Neural-network predictions

Formula & Symmetry & Case & Functional & Remark & Result \\
\hline
RbPH4 & Cmcm, No. 63 & - & ML-r2SCAN & - & spin-orbit-corrected formation energy per atom -0.25 eV per atom \\
CaLaYGa3Au4 & P-1 & - & ML-r2SCAN & - & minimum principal-axis bare plasma energy ħω_p,min 3.26 eV \\
Ca2HoTaO6 & P2_1/c, No. 14 & at 300 kelvin & ML-r2SCAN & - & lattice thermal conductivity along the c axis 3.04 W/mK \\
ZnCa3O4 & Cmmm & - & ML-r²SCANh & - & predicted minimum direct energy gap 4.52 eV \\
SrAg2 & Cmcm, No. 63 & - & ML-r2SCAN & - & visible transmittance T_vis at a film thickness of 10 nm 39.6 % \\
Ag2CaGeTe2Se2 & C2 & Ag vacancy, in the growth that favours it most & ML-r²SCAN+rVV10 with HSE06 band edges & further charges may be stable & defect formation energy ΔHD,q (q = -1, EF = EV) 0.43 eV \\
Ni4AuSn & C2/m, No. 12 & - & ML-r2SCAN & - & density of states at the Fermi level 0.78 per eV per atom \\
K3Ba2PuO6 & C2/m, No. 12 & - & ML-r²SCAN+U & - & Poisson ratio (ν) 0.279 \\